ML estimates for real and hypothetical materials.

| Compound | Functional | Remark | Result |
|---|---|---|---|
| SrZr0.5Ti0.5O3/SrZrO3 interface, pseudomorphic on NaNbO3(001) | an ML model of a dielectric-dependent hybrid + SOC | this method failed a lab check | valence band step from SrZrO3 to SrZr0.5Ti0.5O3 0.24 eV |
| β-Al0.5In0.5GaO3/β-Al0.25In0.5Ga1.25O3 on β-In0.25Ga1.75O3(001) | an ML model of a dielectric-dependent hybrid + SOC | this method failed a lab check | valence band step from β-Al0.25In0.5Ga1.25O3 to β-Al0.5In0.5GaO3 0.04 eV |
| SrHfO3/Sr0.5Pb0.5HfO3 interface, pseudomorphic on SrHf0.5Ti0.5O3(001) | an ML model of a dielectric-dependent hybrid + SOC | this method failed a lab check | valence band step from Sr0.5Pb0.5HfO3 to SrHfO3 -1.25 eV |
| BaZr0.5Ti0.5O3/Sr0.5Ca0.5Zr0.5Ti0.5O3 interface, pseudomorphic on Y0.5Bi0.5ScO3(001) | an ML model of a dielectric-dependent hybrid + SOC | this method failed a lab check | valence band step from Sr0.5Ca0.5Zr0.5Ti0.5O3 to BaZr0.5Ti0.5O3 0.14 eV |
| Ca0.5Pb0.5HfO3/La0.5Bi0.5ScO3 interface, pseudomorphic on KTa0.25Nb0.75O3(001) | an ML model of a dielectric-dependent hybrid + SOC | this method failed a lab check | valence band step from La0.5Bi0.5ScO3 to Ca0.5Pb0.5HfO3 0.16 eV |
| β-Al0.5In0.25Ga1.25O3/β-AlIn0.25Ga0.75O3 on β-Al0.5In0.5GaO3(010) | an ML model of a dielectric-dependent hybrid + SOC | this method failed a lab check | valence band step from β-AlIn0.25Ga0.75O3 to β-Al0.5In0.25Ga1.25O3 0.18 eV |
| β-Al1.25In0.5Ga0.25O3/β-Al0.5In0.5GaO3 interface, pseudomorphic on β-Al0.5Ga1.5O3(001) | an ML model of a dielectric-dependent hybrid + SOC | this method failed a lab check | valence band step from β-Al0.5In0.5GaO3 to β-Al1.25In0.5Ga0.25O3 -0.34 eV |
| AgNbO3/LaGa0.5Sc0.5O3 interface, pseudomorphic on NaTaO3(001) | an ML model of a dielectric-dependent hybrid + SOC | this method failed a lab check | valence band step from LaGa0.5Sc0.5O3 to AgNbO3 1.04 eV |
| PbTiO3/K0.5Na0.5TaO3 interface, pseudomorphic on NdGaO3(001) | an ML model of a dielectric-dependent hybrid + SOC | this method failed a lab check | valence band step from K0.5Na0.5TaO3 to PbTiO3 1.46 eV |
| Sr0.5Pb0.5GeO3/NaSbO3 interface, pseudomorphic on Ca0.5Pb0.5Zr0.5Ge0.5O3(001) | an ML model of a dielectric-dependent hybrid + SOC | this method failed a lab check | valence band step from NaSbO3 to Sr0.5Pb0.5GeO3 1.55 eV |
| β-Al0.25In0.5Ga1.25O3/β-Al1.25Ga0.75O3 interface, pseudomorphic on β-Al0.75Ga1.25O3(−201) | an ML model of a dielectric-dependent hybrid + SOC | this method failed a lab check | valence band step from β-Al1.25Ga0.75O3 to β-Al0.25In0.5Ga1.25O3 0.74 eV |
| Ba0.5Pb0.5ZrO3/Sr0.5Pb0.5HfO3 interface, pseudomorphic on Ba0.5Sr0.5Hf0.75Sn0.25O3(001) | an ML model of a dielectric-dependent hybrid + SOC | this method failed a lab check | valence band step from Sr0.5Pb0.5HfO3 to Ba0.5Pb0.5ZrO3 -0.18 eV |
| Sr0.5Pb0.5Hf0.25Sn0.75O3/SrZr0.75Sn0.25O3 interface, pseudomorphic on PbZr0.25Ti0.75O3(001) | an ML model of a dielectric-dependent hybrid + SOC | this method failed a lab check | valence band step from SrZr0.75Sn0.25O3 to Sr0.5Pb0.5Hf0.25Sn0.75O3 1.13 eV |
| β-Al0.75In0.5Ga0.75O3/β-AlIn0.25Ga0.75O3 interface, pseudomorphic on β-Al0.25In0.5Ga1.25O3(010) | an ML model of a dielectric-dependent hybrid + SOC | this method failed a lab check | valence band step from β-AlIn0.25Ga0.75O3 to β-Al0.75In0.5Ga0.75O3 0.07 eV |
| Ba0.5Sr0.5TiO3/LaGaO3 on LaAl0.75In0.25O3(001) | an ML model of a dielectric-dependent hybrid + SOC | this method failed a lab check | valence band step from LaGaO3 to Ba0.5Sr0.5TiO3 0.42 eV |
| KNbO3/PbTiO3 interface, pseudomorphic on K0.5Ag0.5Ta0.25Nb0.75O3(001) | an ML model of a dielectric-dependent hybrid + SOC | this method failed a lab check | valence band step from PbTiO3 to KNbO3 -1.02 eV |